Surrogate-model predictions

With ML-predicted HSE06, we obtain for a nearest-neighbor pair of a Si_Hf substitution and a Li_Zr substitution in HfZrO4 (Pc) (an ordered alloy) (remark: shallow levels aren't counted) a transition level above valence band (-3/-5) of 5.53 eV.

With estimated HSE06, we obtain for C substituting for O with one Co atom in an interstitial position as its nearest neighbour in tetragonal SrTiO3 (I4/mcm) (remark: shallow levels aren't counted) a transition level above valence band (+8/+7) of 1.53 eV.